Approximate values from a learned model for known or invented materials (not simulated directly).

Task: estimate the ML-DFT (r2SCAN) result for the sulfur–barium anti-site defect pair in barium disulfide (BaS2) (space group Pa-3, no. 205) (charge: 0).
Answer: energy to exchange two nearby atoms 5.03 eV

Q: What does ML-DFT (r2SCAN) give for MnLiSe2 (space group Pbcn, no. 60)?
A: The energy of formation is -1.00 eV per atom.

Q: What does an ML model of a dielectric-dependent hybrid+SOC give for NaSbO3/BaSnO3 (substrate: KNbO3(001)) (remark: this method failed a lab check)?
A: The hole barrier from the first layer into the second is -0.03 eV.

Task: estimate the ML-r²SCAN, from the Fermi surface result for PdFe2MnN (space group Pmm2, no. 25).
Answer: mean plasma frequency 3.25 eV

Task: estimate the ML-r²SCAN+rVV10 result for Na2ReBr6 (space group P-31m).
Answer: mean electron mass 5.4 electron masses

Q: What does ML-r²SCAN+U give for Cr31SbO48 (space group R3, no. 146)?
A: The shear modulus is 107 GPa.

Task: estimate the ML model of a dielectric-dependent hybrid+SOC result for K0.5Na0.5TaO3/LaAl0.25Sc0.75O3 on AgNbO3(001) (remark: this method failed a lab check).
Answer: hole barrier from the first layer into the second -0.26 eV

Q: What does ML-r²SCAN with HSE06 band edges give for the WIr3–BP(001) interface (remark: this method failed a lab check)?
A: The electron barrier is 1.25 eV.